Estimated by a model fitted to DFT

[ML-predicted HSE06] 4H-silicon carbide, phosphorus at the silicon position adjacent to the carbon vacancy (P_Si–V_C): pair binding energy for P_Si¹⁺ + V_C²⁺ -> (P_Si-V_C)³⁺ (isolated defects minus complex) = -0.62 eV
[ML-estimated HSE06] monoclinic HfO2 (P21/c), Al on Hf's site next to interstitial O: pair binding energy for EF at midgap (isolated defects minus complex) = 0.03 eV